Estimates only: a machine-learned model predicted what each named method would give, and no value below is a calculation or measurement. Some random noise has been added.

With estimated HSE06 hybrid DFT, the E_b (isolated defects minus complex) for neutral pair from neutral constituents for the Cu-Ti pair (Cu_i–Ti_Ge) in α-Ge is 0.9 eV.
Applied to a defect pair of interstitial cobalt and a substitutional zinc impurity at the germanium site in zinc blende SiGe (F4̄3m, no. 216, an ordered alloy), estimated HSE06 hybrid DFT gives the pair binding energy for neutral pair from neutral constituents (> 0 is attractive) as about 1.42 eV.
For manganese at an interstitial site at the interface that Si(001) forms with VIr (remark: an idealized interface), estimated r2SCAN meta-GGA gives the interfacial segregation energy (energy at the preferred interface site, taking the semiconductor interior as zero) as -2.36 eV.
Method: estimated HSE06 hybrid DFT; property: binding energy (positive if they attract) (between neutral defects); structure: the Al–Zr complex (Al<sub>Si</sub>–Zr<sub>i</sub>) in diamond cubic silicon (#227); value: 1.8 eV.
The E_b for neutral pair from neutral constituents (positive means attraction) obtained with estimated HSE06 hybrid DFT for the v_{In}-Ag_{i} associate in monoclinic indium gallium zinc oxide (#10, chemically ordered alloy) is 6.49 eV.
The estimated HSE06 hybrid DFT prediction for the binding energy of the complex for neutral pair from neutral constituents (energy cost of separating the pair) of the Au–vacancy complex (Au_{Si}–Vac_{Ge}) in zinc-blende SiGe (chemically ordered alloy) is about 1.1 eV.
Note that the estimated r2SCAN meta-GGA interface segregation energy for sodium at an interstitial site at an interface site in the Cu₃Se₂ (relaxed from COD 9009856)/Si(001) stack (remark: an idealized interface) is -2.8 eV.
Going by estimated HSE06 hybrid DFT, the binding energy (positive if they attract) (between neutral defects) for a pair made of a substitutional arsenic impurity and a substitutional rhenium impurity in elemental silicon (Si) should be 1.7 eV.
